Surrogate-model predictions

Sr2SnS4 (100) deposited on cubic CdS (110) | surrogate r2SCAN+rVV10 | work of interfacial separation: 0.8 J m⁻²
TiRe (110) deposited on CaTi2O4 (021) | surrogate r2SCAN+rVV10 | work of interfacial separation: 3.92 J m⁻²